Output of a DFT surrogate for possibly hypothetical materials

Hg2Mg2ZnTe5 (Cm), (010) surface by ML-r²SCAN+rVV10 => ionization energy 5.58 eV
Mg3TiO5 (P3), (01-11) surface by ML-r²SCAN => ionization energy 5.70 eV
AlSiAs (P3m1), (10-10) surface by ML-r²SCAN+rVV10 => ionization energy 5.19 eV
CuS3Sb (P21/c), (100) facet by ML-r²SCAN => ionization energy 5.09 eV
Al3CrS6 (R3), (21-31) facet by ML-r²SCAN+rVV10 => ionization energy 6.28 eV
Hf3O8Sn (C2/c), (100) facet by ML-r²SCAN+U => ionization energy 7.40 eV
Cs2F5GdHNa (I4mm), (110) facet by ML-r²SCAN => ionization energy 4.43 eV
Be3Cd4S8Zn (Pc), (010) facet by ML-r²SCAN+rVV10 => ionization energy 6.46 eV
Cs2O4Pt3 (Fmmm), (001) facet by ML-r²SCAN => ionization energy 1.64 eV
LaNbPt2Sn2 (Pmn21), (110) facet by ML-r²SCAN+rVV10 => ionization energy 3.65 eV
LiBa3AlO5 (C2/m), (151) surface by ML-r²SCAN+U => ionization energy 3.33 eV
AsH2LiO4 (C2), (100) facet by ML-r²SCAN+rVV10 => ionization energy 7.52 eV
CdLaO6Os (P312), (0001) facet by ML-r²SCAN => ionization energy 5.41 eV
Ba3(AsO4)2 (barium arsenate) (C2/c), (11-1) facet by ML-r²SCAN => ionization energy 5.30 eV
N2NiSr2 (I4/mmm), (100) facet by ML-r²SCAN => ionization energy 3.05 eV
Tl2S5 (thallium pentasulfide) (C2/m), (001) facet by ML-r²SCAN => ionization energy 4.76 eV